Lab notebook, p. 12: Eu3Co2O6, ML-estimated bulk modulus B = 146 GPa

Yes — the room-temperature ML-estimated bulk modulus of LaPd4Sb12 is 82 gigapascals.